Q: What does ML-r²SCAN give for the (010) surface of Ti3CoC4 (Cmmm)?
A: The WF is 4.45 eV.

Task: estimate the ML-RPBE result for a (0 0 1) slab of CaCdIn₂O₅ (P2/m, No. 10).
Answer: RPBE adsorption energy of CO -0.30 eV

Q: What does ML-r²SCAN+rVV10 give for monolayer MoSSe (S side down) on Ta2Se?
A: The ideal work of separation (unrelaxed) is 0.37 J m⁻².

Q: What does ML-GGA-PBEsol give for V2W2Ru (I4/mmm)?
A: The resistivity ρ at 300 K is 11.8 micro-ohm cm.

Q: What does ML-r²SCAN give for TiFe3Ge2 (P-3m1)?
A: The estimated E_g is 0.00 eV.

Task: estimate the ML-r²SCAN result for a NbO/diamond(111) Schottky junction.
Answer: interface energy E_int 1.94 J m⁻²

Task: estimate the ML-r²SCAN result for a neutral calcium vacancy in Ca₁₉In₈S₇ (Fm-3m, No. 225) (Ca-rich).
Answer: formation energy E_f 1.05 eV

Q: What does ML-r²SCAN+rVV10 give for amorphous 58.7HfO₂·32.6SiO₂·8.7Al₂O₃ (remark: a learned potential made the glass)?
A: The formation energy is -3.39 eV/atom.

Task: estimate the ML-r²SCAN with HSE06 band edges result for V2C on diamond(110) (remark: this method failed a lab check).
Answer: barrier height Φ_Bn 4.26 eV

Task: estimate the ML-r²SCAN result for Ca3Pd7In2 (R-3m).
Answer: ω_p 3.60 eV

Task: estimate the ML-HSE result for SrTe₂ (I4/mcm, No. 140).
Answer: optical permittivity ε_opt 7.58

Q: What does ML-r²SCAN with HSE06 band edges give for Sr on Pt's site in Sr8PtGe2O14 (C2) (in the growth that favours it most) (remark: further charges may be stable)?
A: The defect formation energy with E_F halfway between the VBM and CBM is 2.45 eV.